Crystal  Space group  Method  Mean linear thermal expansion coefficient at 300 K from r2SCAN [×10⁻⁶ K⁻¹]
SrCa2PdN  P4/mmm  ML-r2SCAN, quasi-harmonic to first order  14.0